ML-DFT (r2SCAN) gives Zr$_{2}$Ta$_{3}$Si$_{4}$ (P2$_{1}$/c) a reflectance (λ = 450 nm) of 45 %.
ML-DFT (r2SCAN) gives BaTi2Ag2Ga2 (R-3m) a reflectance (λ = 450 nm) of 49 %.
ML-DFT (r2SCAN) gives Mn$_{5}$P$_{2}$Pt$_{5}$ (P4$_{2}$/mcm) a reflectance (λ = 450 nm) of 53 %.
ML-DFT (r2SCAN) predicts that Ga$_{3}$BTe (P4/nmm) has a reflectance (λ = 450 nm) of 58 %.
ML-DFT (r2SCAN) predicts that Ca$_{3}$Mg$_{3}$Sc$_{3}$SiSb$_{2}$Rh$_{6}$ (P$\bar{6}$2m) has a reflectance (λ = 450 nm) of 49 %.
ML-DFT (r2SCAN) predicts that V$_{3}$Cr$_{2}$Ga$_{2}$ (C2/m) has a reflectance (λ = 450 nm) of 55 %.
ML-DFT (r2SCAN) predicts that Sc$_{3}$Mg$_{4}$Cr (Immm) has a reflectance (λ = 450 nm) of 55 %.
ML-DFT (r2SCAN) gives Zr$_{5}$Ni$_{10}$Ir$_{2}$Rh (P$\bar{4}$) a reflectance (λ = 450 nm) of 57 %.
ML-DFT (r2SCAN) predicts that Cu$_{5}$Ru$_{2}$ (R$\bar{3}$m) has a reflectance (λ = 450 nm) of 66 %.
ML-r2SCAN+rVV10 gives Ca$_{2}$PdSb$_{2}$ (C2/m) a reflectance (λ = 450 nm) of 42 %.
ML-DFT (r2SCAN) predicts that Au$_{2}$GaSn$_{8}$ (Cm) has a reflectance (λ = 450 nm) of 77 %.
ML-DFT (r2SCAN) predicts that ScPd$_{2}$N$_{2}$ (C2/m) has a reflectance (λ = 450 nm) of 38 %.
ML-r2SCAN+rVV10 gives Ca$_{2}$PdTa$_{2}$ (C2/m) a reflectance (λ = 450 nm) of 49 %.
ML-DFT (r2SCAN) gives Zr$_{3}$Rh$_{4}$Sn$_{4}$ (I$\bar{4}$3m) a reflectance (λ = 450 nm) of 51 %.
ML-DFT (r2SCAN) predicts that Zr$_{2}$Pd$_{2}$C (R$\bar{3}$m) has a reflectance (λ = 450 nm) of 48 %.
ML-DFT (r2SCAN) gives Sc$_{4}$CoAs (Pnma) a reflectance (λ = 450 nm) of 45 %.
ML-DFT (r2SCAN) gives Sr$_{3}$In$_{2}$Sn$_{9}$ (C2/m) a reflectance (λ = 450 nm) of 67 %.
ML-DFT (r2SCAN) gives CuNi3Al4 (P4/mmm) a reflectance (λ = 450 nm) of 51 %.
ML-DFT (r2SCAN) gives RaLi (Pm-3m) a reflectance (λ = 450 nm) of 44 %.
ML-DFT (r2SCAN) gives Nb2FeCu2B (Cmc21) a reflectance (λ = 450 nm) of 54 %.
ML-DFT (r2SCAN) predicts that VPdRuAg (P4mm) has a reflectance (λ = 450 nm) of 63 %.
ML-r2SCAN+rVV10 predicts that Sc$_{3}$As$_{2}$S (Immm) has a reflectance (λ = 450 nm) of 36 %.
ML-DFT (r2SCAN) gives Hf$_{5}$Ti$_{10}$Sb$_{9}$ (P1) a reflectance (λ = 450 nm) of 44 %.
ML-DFT (r2SCAN) predicts that SrCa$_{4}$Mg (P4/mmm) has a reflectance (λ = 450 nm) of 56 %.
ML-r2SCAN+rVV10 predicts that Y$_{4}$GeAs$_{2}$Te (P2/m) has a reflectance (λ = 450 nm) of 34 %.
ML-DFT (r2SCAN) predicts that Zr$_{3}$Mn$_{4}$Fe$_{10}$Ir$_{5}$ (C2/m) has a reflectance (λ = 450 nm) of 55 %.
ML-DFT (r2SCAN) predicts that Ca$_{2}$Ag$_{3}$Ga$_{4}$Mg (P$\bar{4}$m2) has a reflectance (λ = 450 nm) of 49 %.
ML-DFT (r2SCAN) gives YAl$_{4}$Sb$_{3}$ (P4/mmm) a reflectance (λ = 450 nm) of 58 %.
ML-DFT (r2SCAN) gives Fe$_{2}$Pt$_{4}$Au (C2/m) a reflectance (λ = 450 nm) of 62 %.
ML-DFT (r2SCAN) gives YMgAl$_{2}$S$_{4}$ (P6$_{3}$/mmc) a reflectance (λ = 450 nm) of 16 %.
ML-DFT (r2SCAN) gives SrYGa$_{3}$ (Cmcm) a reflectance (λ = 450 nm) of 41 %.
ML-DFT (r2SCAN) gives Zn$_{5}$RuRh$_{6}$N$_{9}$ (R3) a reflectance (λ = 450 nm) of 44 %.